Values estimated by a neural network for real and hypothetical materials:

compound	method	remark	electron barrier height [eV]
hexagonal PdTe (10-11) contact on rhombohedral AgScO2 (0001)	ML-r²SCAN+rVV10 with HSE06 band edges	this method failed a lab check	2.55
cubic Rh (100) contact on orthorhombic Sr2Ge (001)	ML-r²SCAN+rVV10 with HSE06 band edges	this method failed a lab check	0.47